These calculated values have been blurred a little, so none is exact

1. α-quartz SiO2, F_i defect immediately neighbouring a single Al atom replacing Si: approximate HSE06 (remark: Al_Si–F_i can rearrange into a lower defect) transition level above valence band (-1/-2) 3.16 eV
2. BN [F-43m], N vacancy adjacent to Be on the B sublattice: approximate HSE06 (remark: Be_B–v_N(-2) has rearranged away from the named sites) energy of the -1/-2 transition above the valence band top 5.86 eV